Compound & Space group & System & Functional & Remark & Result \\
\hline
LaOBr & P4/nmm & at 300 K & ML-r2SCAN+rVV10 & - & κ_lat without phonon-isotope scattering 5.9 W/mK \\
melt-quenched amorphous GaGeAsTeSe (atomic ratio Ga:Ge:As:Te:Se = 12:34:12:14:28) & - & - & an ML model of a learned potential & - & mass density ρm 4.90 g/cm³ \\
melt-quenched amorphous Si–Ti–Sc–O (17.3 at.% Si, 13.2 at.% Ti, 3.4 at.% Sc and 66.1 at.% O) & - & - & an ML model of a learned potential & - & mass density ρm 2.93 g/cm³ \\
Hf & P63/mmc & dilute Ir solute & ML-r2SCAN & - & impurity solution energy relative to its pure element -0.38 eV \\
Ca3SnZrO7 & P2_1 & - & ML-r2SCAN & - & high-frequency dielectric constant 3.81 \\
GeTi7O16 & C2 & - & ML-HSE06, on the structure from r2SCAN & - & high-frequency dielectric constant 5.34 \\
diamond(001) covered by PdGe & - & - & ML-r2SCAN with HSE06 band edges & this method failed a lab check & Schottky barrier height for electrons 4.56 eV \\
Rb2GeAsPdRh & P2_1/c & platinum at the arsenic position & ML-r2SCAN with HSE06 band edges & further charges may be stable & acceptor ionization energy (0/-) 0.50 eV \\
Ge covered by Zn0.6Al0.4O0.73N0.31 & - & - & ML-r2SCAN with hybrid band edges & a learned potential made the glass; this method failed a lab check & conduction-edge offset (Zn0.6Al0.4O0.73N0.31 minus Ge) 0.88 eV \\
BaCuSi4Se10 & P4/ncc & - & ML-r2SCAN & without LO-TO splitting & highest-frequency Γ mode without LO–TO splitting 497 cm-1 \\
I-42d SiO2(110) on Pnma Sr2Ge(100) & - & - & ML-r2SCAN+rVV10 with HSE06 band edges & - & ΔEv (SiO2 relative to Sr2Ge) -5.76 eV \\
Ca6MgBeSe8 & P-62c & neutral Se vacancy, Se-rich & ML-r2SCAN & - & energy of formation 4.42 eV \\
amorphous Nb35Hf29Ni23Zr13 oxide & - & - & ML-r2SCAN+rVV10 & a learned potential made the glass & E-modulus 110 GPa \\
Cu3Au(111) on Sr-ended SrZrO3(101) (orthorhombic perovskite structure) & - & - & ML-r2SCAN+rVV10 with HSE06 band edges & - & Schottky barrier height for electrons 2.11 eV \\
melt-quenched amorphous Si–Ti–Sc–O–N (26.9 at.% Si, 4.9 at.% Ti, 3.1 at.% Sc, 58.6 at.% O and 6.5 at.% N) & - & - & ML-r2SCAN & a learned potential made the glass & formation energy E_f -2.78 eV atom⁻¹ \\
Sr3Dy2Ge3O12 (110) surface & Ia-3d & - & ML-r2SCAN & 4f levels left out & E_vac − E_VBM 4.95 eV \\
AgRh8Ga7Te8O48 & P312 & - & ML-HSE06 & - & formation energy from the elements -1.09 eV atom⁻¹ \\
a-CoTaTi (atomic ratio Co:Ta:Ti = 69:19:12) & - & - & ML-r2SCAN & a learned potential made the glass & material density 10.59 g/cm³ \\
MgTaZn2O5 & P1 & magnesium interstitial, in the growth that favours it most & ML-r2SCAN with HSE06 band edges & further charges may be stable & defect formation energy E^f for a mid-gap Fermi level 2.23 eV \\
Ag(111)/BaO(110) stack & - & - & ML-r2SCAN+rVV10 & this method failed a lab check & interfacial cleavage energy 0.83 J/m^2 \\
Ba2SiPbO6 & C2/m & - & ML-r2SCAN & - & mh* 2.15 m0 \\
Zn3TeS2 & Cc & nitrogen at the tellurium position & ML-HSE06 & further charges may be stable & acceptor ionization energy (0/-) 0.06 eV \\
YV6Sn6 (0001) surface & P6/mmm & - & ML-RPBE & - & RPBE ΔE_ads(*H) -1.06 eV \\
GdNiMo2 & Cmcm & - & ML-r2SCAN, quasi-harmonic to first order & - & average linear CTE at 300 K (r2SCAN) 8.0 ×10⁻⁶ K⁻¹ \\
Zr(10-10)/1L-SnO junction & - & - & ML-r2SCAN+rVV10 with HSE06 band edges & this method failed a lab check & Schottky barrier height for electrons 1.88 eV \\
SrGeWO6 & P-31c & - & ML-r2SCAN & - & bulk modulus 111 GPa \\
melt-quenched amorphous Si–Ca–O–N (35.1 at.% Si, 8.8 at.% Ca, 10.1 at.% O and 46 at.% N) & - & - & ML-r2SCAN+rVV10 & a learned potential made the glass & E-modulus 176 GPa \\
CuAlSnS4 & P4122 & - & ML-r2SCAN+rVV10 & - & estimated Eg 1.10 eV \\
Mn8Ge7Te8O46 & I4/m & - & ML-r2SCAN+U & - & formation energy from the elements -1.61 eV atom⁻¹ \\
aluminum & P6_3/mmc & Sb as a dilute alloying solute & ML-r2SCAN & - & impurity solution energy relative to its pure element 1.34 eV \\
melt-quenched amorphous Ta–Hf–Sc–Ti–O (12.3 at.% Ta, 10.7 at.% Hf, 7.1 at.% Sc, 2.3 at.% Ti and 67.5 at.% O) & - & - & ML-r2SCAN with HSE06's shift & a learned potential made the glass; this method failed a lab check & estimated optical band gap (Tauc) 4.63 eV \\
BeRu6O12 & P2/c & - & ML-r2SCAN & - & estimated Eg 0.00 eV \\